ML-HSE gives Bi3LaCa3 in P2_13 a predicted band gap of 1.03 eV.
ML-HSE predicts that ZnTe2 in Pa-3 has a predicted band gap of 0.84 eV.
ML-HSE predicts that Mn2AlGeAs3Se in P21 has a predicted band gap of 1.55 eV.
ML-DD-r²SCANH with spin-orbit coupling gives RbSbO3 in P-42_1c a predicted band gap of 5.42 eV.
ML-HSE gives C16H12I2N4 in P2_1/c a predicted band gap of 3.05 eV.
ML-HSE gives TiCr2MnSe6 in R3 a predicted band gap of 0.14 eV.
ML-HSE gives CuZn2IrO6 in P21/c a predicted band gap of 1.12 eV.
ML-HSE gives CaTeW3O12 in C2 a predicted band gap of 4.08 eV.